Estimated by a model fitted to DFT

- α-quartz GeO₂ (P3₁21), v_{O}-mediated Ga_{O} diffusion, singly positive: ML-estimated r²SCAN migration barrier 3.12 eV
- ZnO (P63mc), Si migration by the interstitial mechanism, wurtzite, charge 0: surrogate r²SCAN migration barrier 0.95 eV
- β-Ga₂O₃ (C2/m), v_{O}-mediated Si_{O} diffusion, net charge 0: estimated r²SCAN migration barrier 2.88 eV
- wurtzite AlN (P6₃mc), interstitial Hf (Hfᵢ) diffusion, doubly positive: surrogate r²SCAN migration barrier 1.89 eV
- zinc-blende GaAs (F4̄3m), interstitial Cd (Cdᵢ) diffusion, net charge 0: estimated r²SCAN migration barrier 0.8 eV
- ZrO2 (P42/nmc), Ni migration by the interstitial mechanism, tetragonal, charge +2: estimated r²SCAN migration barrier 2.25 eV
- C54 TiSi₂ (Fddd), v_{Si}-mediated Sn_{Si} diffusion: ML-estimated r²SCAN migration barrier 1.1 eV
- zinc-blende CdTe (F4̄3m), interstitial N (Nᵢ) diffusion, singly positive: ML-estimated HSE06 migration barrier 0.97 eV